Predictions of a model fitted to DFT for materials that may not exist (not simulated directly)

ML-r²SCAN run on GaRu4Ti3 (Pmmm, no. 47), Ga_Ti + Ti_Ga antisite pair, charge: 0 finished: ΔE for site exchange of a nearby atom pair = 0.31 eV
ML-HSE06 run on Al2CO (P63mc) finished: estimated VBM–CBM gap = 2.75 eV
ML-r2SCAN+U run on CdV2MgO6 (P1, no. 1) finished: hole effective mass = 5.0 m_0
ML-HSE06 run on Cr3Mg2N5 (Cmc21, no. 36) finished: estimated VBM–CBM gap = 0.16 eV
ML-r2SCAN+rVV10 run on V2Mg2Na4Si2Se11 (Pmn21, no. 31) finished: B0 = 34.4 GPa
ML-r2SCANh run on ordered Mg0.25Zn0.75Te (I-42m, no. 121) (remark: without LO-TO splitting) finished: highest phonon wavenumber at q = 0 (without LO–TO splitting) = 262 cm⁻¹
ML-r²SCAN run on Ti5Cu4 (Pnma), Cu and Ti on each other's sites, charge: 0 finished: ΔE for site exchange of a nearby atom pair = 0.85 eV
ML-r²SCAN run on Sc5Si3–AlGaN2 (10-10) interface finished: areal energy density of the interface = -0.23 J/m^2